Machine-learning estimates, not calculations

[surrogate hybrid DFT (HSE06)] A-La2O3, Sn_La–C_O center (remark: shallow levels aren't counted): transition level (5+/3+) above E_v = 2.61 eV
[estimated DFT (r2SCAN)] bixbyite Sc2O3, migration of the Lu_Sc–Vac_Sc pair, -3 charge state: migration barrier = 2.93 eV
[surrogate hybrid DFT (HSE06)] GaSb, Cr_i–Ga_Sb center: E_bind for E_F at the VBM (isolated defects minus complex) = 1.16 eV
[ML-estimated DFT (r2SCAN)] Si, Mn_i diffusion, -1 charge state: migration barrier = 0.77 eV
[surrogate hybrid DFT (HSE06)] ZnO, Cl_O–C_O center: E_bind for neutral defects (isolated defects minus complex) = 1.14 eV
[estimated DFT (r2SCAN)] orthorhombic YF3, Ge_i diffusion, +4 charge state: migration barrier = 1.92 eV
[ML-estimated DFT (r2SCAN)] SiGe (F-43m), Zr migration by the interstitial mechanism, ordered zinc-blende, charge +2: migration barrier = 1.97 eV
[surrogate hybrid DFT (HSE06)] β-Ga2O3, O_i–Sb_Ga center: E_bind for Sb_Ga^{2+} + O_i^{0} -> (Sb_Ga-O_i)^{2+} (isolated defects minus complex) = -0.06 eV
[estimated hybrid DFT (HSE06)] C (Fd-3m), B on C's site next to interstitial Li: E_bind for E_F at the VBM (isolated defects minus complex) = 1.53 eV
[ML-estimated hybrid DFT (HSE06)] Si2N2O (No. 36), S_O–C_N center: E_bind for C_N^{-} + S_O^{0} -> (C_N-S_O)^{-} (isolated defects minus complex) = 0.1 eV
[ML-predicted hybrid DFT (HSE06)] AlN, Sn_Al–Ga_N center: E_bind for Ga_N^{2+} + Sn_Al^{+} -> (Ga_N-Sn_Al)^{3+} (isolated defects minus complex) = -0.37 eV
[estimated hybrid DFT (HSE06)] beta-Si3N4 (P63/m), vacancy of N next to interstitial Cr: E_bind for neutral defects (isolated defects minus complex) = 4.16 eV